Surrogate-model predictions (not simulated directly)

Q: What does ML-DFT-r2SCAN give for orthorhombic BeCrTe$_{4}$Pd$_{12}$ [Amm2, no. 38]?
A: The r2SCAN plasma frequency is 2.68 eV.